{"compound": "SrTcZn", "space_group": "C2/m", "method": "ML-DFT-r2SCAN", "hydrostatic bulk modulus [GPa]": 43}
{"compound": "tetragonal Cu2CoGeSe4", "space_group": "I-42m", "method": "ML-r2SCAN+rVV10", "density [g/cm³]": 5.70}